Machine-learning estimates for known or invented materials (not first-principles results)

ML-r²SCAN+rVV10 with HSE06 band edges run on F-43m CdS(100) on R-3m CaCN2(01-12) finished: valence band discontinuity ΔEv (positive if higher in CdS) = 0.03 eV
ML-r²SCAN+rVV10 with HSE06 band edges run on BiTaO4(010) (Pnna)/Sc2O3(110) (Ia-3) interface finished: valence band discontinuity ΔEv (positive if higher in BiTaO4) = 0.24 eV
ML-r²SCAN+rVV10 with HSE06 band edges run on SnTe(100) (Fm-3m)/BP(100) (F-43m) interface finished: valence band discontinuity ΔEv (positive if higher in SnTe) = 0.90 eV
ML-r²SCAN+rVV10 with HSE06 band edges run on BaS(100) (Fm-3m)/MoSe2(0001) (P6_3/mmc) interface finished: valence band discontinuity ΔEv (positive if higher in BaS) = 0.06 eV
ML-r²SCAN+rVV10 with HSE06 band edges run on P42/mnm SnO2(110) on P63/mmc MoTe2(0001) finished: valence band discontinuity ΔEv (positive if higher in SnO2) = -2.99 eV
ML-r²SCAN+rVV10 with HSE06 band edges run on P3121 Se(10-10) on Fm-3m SnTe(100), fit 2 finished: valence band discontinuity ΔEv (positive if higher in Se) = -1.17 eV
ML-r²SCAN+rVV10 with HSE06 band edges run on Fd-3m ZnGa2O4(111) on C2/c Nb2O5(100) finished: valence band discontinuity ΔEv (positive if higher in ZnGa2O4) = 0.57 eV
ML-r²SCAN+rVV10 with HSE06 band edges run on R-3m Bi2Te2Se(0001) on Pm-3m BaSnO3(100) finished: valence band discontinuity ΔEv (positive if higher in Bi2Te2Se) = 1.11 eV
ML-r²SCAN+rVV10 with HSE06 band edges run on R-3m Ba3As2O8(01-12) on F-43m InP(111)A, fit 2 finished: valence band discontinuity ΔEv (positive if higher in Ba3As2O8) = -3.34 eV
ML-r²SCAN+rVV10 with HSE06 band edges run on ScPdSb(110) (F-43m)/BaMg2Bi2(0001) (P-3m1) interface finished: valence band discontinuity ΔEv (positive if higher in ScPdSb) = 0.42 eV
ML-r²SCAN+rVV10 with HSE06 band edges run on PbZrO3(100) (Pbam)/Xe(110) (Fm-3m) interface, fit 3 finished: valence band discontinuity ΔEv (positive if higher in PbZrO3) = 2.60 eV
ML-r²SCAN+rVV10 with HSE06 band edges run on CaPtO3(110) (Cmcm)/PbTiO3(110) (Pm-3m) interface finished: valence band discontinuity ΔEv (positive if higher in CaPtO3) = 0.36 eV
ML-r²SCAN+rVV10 with HSE06 band edges run on P-421m BaS3(001) on P42/m PdS(101), fit 2 finished: valence band discontinuity ΔEv (positive if higher in BaS3) = -0.33 eV
ML-r²SCAN+rVV10 with HSE06 band edges run on GeTe(11-20) (R3m)/Ge2As2S5(0001) (P-3m1) interface finished: valence band discontinuity ΔEv (positive if higher in GeTe) = 0.64 eV
ML-r²SCAN+rVV10 with HSE06 band edges run on CaGa4O7(100) (C2/c)/RuSe2(100) (Pa-3) interface finished: valence band discontinuity ΔEv (positive if higher in CaGa4O7) = -1.54 eV
ML-r²SCAN+rVV10 with HSE06 band edges run on Fm-3m Na2Te(111) on F-43m ZnSe(100) finished: valence band discontinuity ΔEv (positive if higher in Na2Te) = -0.29 eV
ML-r²SCAN+rVV10 with HSE06 band edges run on PrN(100) (Fm-3m)/AlAs(100) (F-43m) interface (remark: 4f levels left out) finished: valence band discontinuity ΔEv (positive if higher in PrN) = -0.41 eV
ML-r²SCAN+rVV10 with HSE06 band edges run on MoTe2(0001) (P6_3/mmc)/CaSO4(100) (Cmcm) interface finished: valence band discontinuity ΔEv (positive if higher in MoTe2) = 3.79 eV
ML-r²SCAN+rVV10 with HSE06 band edges run on MoS2(0001) (P6_3/mmc)/KMnF3(111) (Pm-3m) interface, fit 2 finished: valence band discontinuity ΔEv (positive if higher in MoS2) = 0.92 eV
ML-r²SCAN+rVV10 with HSE06 band edges run on Pnma GdAlO3(100) on P3121 Te(10-10) (remark: 4f levels left out) finished: valence band discontinuity ΔEv (positive if higher in GdAlO3) = -2.89 eV
ML-r²SCAN+rVV10 with HSE06 band edges run on MgI2(0001) (P-3m1)/Mg2SiO4(100) (Pnma) interface finished: valence band discontinuity ΔEv (positive if higher in MgI2) = -0.12 eV
ML-r²SCAN+rVV10 with HSE06 band edges run on LiH(100) (Fm-3m)/Ag2SO4(111) (Fddd) interface, fit 2 finished: valence band discontinuity ΔEv (positive if higher in LiH) = 0.96 eV
ML-r²SCAN+rVV10 with HSE06 band edges run on F-43m BeS(110) on Immm Sr2PdO3(001) finished: valence band discontinuity ΔEv (positive if higher in BeS) = -2.52 eV
ML-r²SCAN+rVV10 with HSE06 band edges run on BiOCl(001) (P4/nmm)/PbTe(100) (Fm-3m) interface finished: valence band discontinuity ΔEv (positive if higher in BiOCl) = -3.53 eV
ML-r²SCAN+rVV10 with HSE06 band edges run on Sr3P2O8(0001) (R-3m)/SrO(100) (Fm-3m) interface finished: valence band discontinuity ΔEv (positive if higher in Sr3P2O8) = -1.36 eV
ML-r²SCAN+rVV10 with HSE06 band edges run on Xe(100) (Fm-3m)/BiOBr(001) (P4/nmm) interface finished: valence band discontinuity ΔEv (positive if higher in Xe) = -0.12 eV
ML-r²SCAN+rVV10 with HSE06 band edges run on P-4m2 HgCdTe2(001) [zincblende (100)] on Fd-3m Si(111), fit 3 finished: valence band discontinuity ΔEv (positive if higher in HgCdTe2) = -0.14 eV
ML-r²SCAN+rVV10 with HSE06 band edges run on SrCO3(001) (Pnma)/NaF(100) (Fm-3m) interface, fit 2 finished: valence band discontinuity ΔEv (positive if higher in SrCO3) = 2.32 eV
ML-r²SCAN+rVV10 with HSE06 band edges run on AgLaOS(001) (P4/nmm)/RbMnF3(100) (Pm-3m) interface finished: valence band discontinuity ΔEv (positive if higher in AgLaOS) = 1.19 eV
ML-r²SCAN+rVV10 with HSE06 band edges run on Pd3P2S8(0001) (P-3m1)/KTbS2(10-14) (R-3m) interface (remark: 4f levels left out) finished: valence band discontinuity ΔEv (positive if higher in Pd3P2S8) = -1.60 eV
ML-r²SCAN+rVV10 with HSE06 band edges run on KTbS2(0001) (R-3m)/SrF2(110) (Fm-3m) interface (remark: 4f levels left out) finished: valence band discontinuity ΔEv (positive if higher in KTbS2) = 4.71 eV
ML-r²SCAN+rVV10 with HSE06 band edges run on RuAl2(111) (Fddd)/LiZnP(110) (F-43m) interface finished: valence band discontinuity ΔEv (positive if higher in RuAl2) = 1.26 eV